# Approximate values from a learned model for possibly hypothetical materials (not simulated directly)

Within ML-DD-RSH-CAM, substitutional F on the O site (F_O) in V2O3(SO3)2 in P21/c (remark: further charges may be stable) is found to have a donor level (+/0) above E_v of 1.9 eV.
F on Se's site in VSe in R3m was studied in ML-HSE (remark: further charges may be stable), where its donor level (+/0) above E_v equals 1.1 eV.
Within ML-DD-RSH-CAM, the H interstitial (H_i) in Li2W2O7 in P-1 (remark: further charges may be stable) is found to have a donor level (+/0) above E_v of 4.7 eV.
Within ML-r2SCAN with HSE06 band edges, substitutional I on the Te site (ITe) in Al3InBi2Te8S in Imm2 (remark: further charges may be stable) is found to have a donor level (+/0) above E_v of 1.4 eV.
Within ML-r2SCAN with HSE06 band edges, Y on Sc's site in ZnSc2S4 in Fd-3m (remark: further charges may be stable) is found to have a donor level (+/0) above E_v of 0.0 eV.
Within ML-r2SCAN with HSE06 band edges, Na on Sb's site in Na4YSb3Se8 in R-3m (remark: further charges may be stable) is found to have a donor level (+/0) above E_v of 0.1 eV.
Within ML-HSE, substitutional Cl on the O site (ClO) in Dy(IO3)3 in P21/c (remark: further charges may be stable; 4f levels left out) is found to have a donor level (+/0) above E_v of 2.6 eV.
Substitutional Zn on the Ga site (ZnGa) in K2Ga2Sb2O7 in Pmmm was studied in ML-HSE (remark: further charges may be stable), where its donor level (+/0) above E_v equals 0.3 eV.